Surrogate-model predictions for real and hypothetical materials (not first-principles results).

ML-r2SCAN predicts that triclinic Cs4V9In3Mo8O44 [No. 2] has a bulk modulus B0 of 43.8 GPa.
ML-r2SCAN+rVV10 gives tetragonal cesium uranium selenide (Cs4USe4) [No. 121] a hole effective mass of 10.6 m₀.
ML-r2SCAN predicts that the Pd–V antisite pair in cubic vanadium palladium boride (V3Pd20B6) [No. 225] (charge: 0) has an E_f (close antisite pair) of 0.73 eV.
ML-DD-RSH-CAM gives monoclinic erbium yttrium sulfide (Er3YS6) [No. 11] (remark: 4f levels left out) an estimated VBM–CBM gap of 2.17 eV.
ML-r2SCAN+rVV10 with HSE06 band edges gives a cubic NaBr (100)/cubic InP (111)B heterostructure a band offset VBM(NaBr) − VBM(InP) of -2.37 eV.
ML-r2SCAN gives a-B3Ni62Ti35 (remark: a learned potential made the glass) a density (d) of 7.21 g cm⁻³.
ML-r2SCAN predicts that the LaNi5–Ge (001) interface has a specific interface energy γi of -0.47 J/m2.
ML-r2SCAN+rVV10 with HSE06 band edges predicts that Th_Cd in stannite-type Cu2CdSnTe4 (in the growth that favours it most) (remark: further charges may be stable) has a midgap formation energy of 2.06 eV.